compound & space group & case & method & remark & result \\
\hline
indium phosphide (InP) & No. 216 & Mg atom occupying an In lattice site (Mg_In), under the most favorable growth conditions for the defect & ML-r2SCAN+rVV10 with HSE06 band edges & further charges may be stable & formation energy (charge 0, Fermi level at VBM) 1.17 eV \\
vanadium aluminum boride (V₅Al₂B₂) & No. 64 & - & ML-r2SCAN & - & C11 347 GPa \\
Si₂Te₂I & No. 2 & - & ML-r2SCAN+rVV10 & - & energy offset between the first and second valence bands 0.252 eV \\
intermetallic Nb₃PdSn₃ & No. 12 & - & ML-r2SCAN+rVV10 & - & volume 19.7 Å³/atom \\
intermetallic SrCuRuAl₂ & No. 44 & - & ML-r2SCAN & - & interband ε2 at 0.75 eV 38.1 \\
holmium osmium germanide (Ho₅Os₄Ge₁₀) & No. 127 & - & ML-r2SCAN & - & bulk modulus under hydrostatic loading 128 GPa \\
Li2YScO4 & P2/m & - & ML-r2SCAN shifted to the HSE06 gap & - & refractive index along the c axis at 589 nm 1.88 \\
silver magnesium tin selenide (Ag₂MgSnSe₄) & No. 121 & at T = 300 K & ML-r2SCAN+rVV10 & - & coherences' conductivity κC as a percentage of total lattice thermal conductivity 22.6 \\